Learned estimates of DFT results for materials that may not exist

ML-r2SCAN run on Hf-Au-Fe compound Hf5Au3Fe (space group P6_3/mcm) finished: r2SCAN plasma frequency = 2.5 eV
ML-r2SCAN run on yttrium silver sulfide (Y2AgS) (space group Cmcm) finished: Drude plasma frequency = 3.3 eV
ML-r2SCAN run on rhenium iridium oxide (Re2IrO6) (space group P321) finished: Drude plasma frequency = 1.4 eV
ML-r2SCAN+rVV10 run on TeSe (space group I4/m) finished: Drude plasma frequency = 6.4 eV
ML-r2SCAN run on Y2InGe (space group P4/mmm) finished: Drude plasma frequency = 4.5 eV
ML-r2SCAN run on Sr6Ca4Al2In3Fe6Ge9 (space group P3m1) finished: Drude plasma frequency = 1.7 eV
ML-r2SCAN+rVV10 run on La4SnAs2Te (space group P2/m) finished: Drude plasma frequency = 1.6 eV
ML-r2SCAN run on CaZrCSe (space group P-3m1) finished: Drude plasma frequency = 1.4 eV
ML-r2SCAN run on lanthanum ruthenium boride (La5Ru3B2) (space group I2_13) finished: Drude plasma frequency = 1.7 eV
ML-r2SCAN run on Ta2Mn5AlPtRh7 (space group I-4m2) finished: Drude plasma frequency = 2.8 eV
ML-r2SCAN run on calcium zinc germanide (Ca2Zn3Ge4) (space group Cmce) finished: Drude plasma frequency = 4.0 eV
ML-r2SCAN run on Sr-Rh-Zn compound Sr5Rh2Zn5 (space group C2/m) finished: Drude plasma frequency = 3.0 eV
ML-r2SCAN run on Rh4Pt3Cu (space group C2/m) finished: Drude plasma frequency = 4.7 eV
ML-r2SCAN run on strontium molybdenum oxide (Sr5Mo3O12) (space group P-62m) finished: Drude plasma frequency = 1.2 eV
ML-r2SCAN+rVV10 run on La4BiSb2P (space group P2/m) finished: Drude plasma frequency = 1.0 eV
ML-r2SCAN run on PtV4S8 (space group P63/mmc) finished: Drude plasma frequency = 1.6 eV
ML-r2SCAN run on TiNb3Ge2C2 (space group P3m1) finished: Drude plasma frequency = 4.5 eV
ML-r2SCAN run on niobium yttrium antimonide (Nb5YSb2) (space group I4/mcm) finished: Drude plasma frequency = 2.9 eV
ML-r2SCAN run on Ti-Nb-Pd compound Ti3NbPd2 (space group P4/mmm) finished: Drude plasma frequency = 4.0 eV
ML-r2SCAN run on La-Rh-Al compound La23RhAl72 (space group P-6m2) finished: Drude plasma frequency = 2.2 eV
ML-r2SCAN run on Ti3C2H (space group R3m) finished: Drude plasma frequency = 3.4 eV
ML-r2SCAN, from the Fermi surface run on ordered Ba0.5Ca0.5Pt2 (space group F-43m) finished: mean free-carrier plasma frequency ω_pl = 4.2 eV
ML-r2SCAN run on Ba2Ni2As2N (space group C2/m) finished: Drude plasma frequency = 2.7 eV
ML-r2SCAN run on Cr-Fe-Rh compound CrFeRh2 (space group Pmmm) finished: Drude plasma frequency = 4.4 eV
ML-r2SCAN+rVV10 run on Y9Sb2F6 (space group Pnma) finished: Drude plasma frequency = 1.5 eV
ML-r2SCAN run on lanthanum palladium hafnium oxide (La3Pd2HfO3) (space group P-1) finished: Drude plasma frequency = 2.5 eV
ML-r2SCAN run on hafnium platinum selenide (Hf6PtSe2) (space group P-62m) finished: Drude plasma frequency = 3.3 eV
ML-r2SCAN run on Ca2Sn7Ge3Pd6Pt27 (space group P-3m1) finished: Drude plasma frequency = 2.9 eV
ML-r2SCAN run on Ca-Ir-Ga-Al compound CaIrGa2Al (space group Imm2) finished: Drude plasma frequency = 5.3 eV
ML-r2SCAN run on Er4Pd3Cu (space group Pmm2) finished: Drude plasma frequency = 4.1 eV
ML-r2SCAN run on VCrGe2 (space group Fm-3m) finished: Drude plasma frequency = 3.5 eV
ML-r2SCAN run on strontium indium germanide (SrIn2Ge6) (space group Cmmm) finished: Drude plasma frequency = 4.2 eV